| Formula | Space group | System | Method | Remark | Trap level E_t − E_v (0/-) [eV] |
|---|---|---|---|---|---|
| ZnS | F-43m | Cu on Zn's site | ML-HSE06 | further charges may be stable | 1.15 |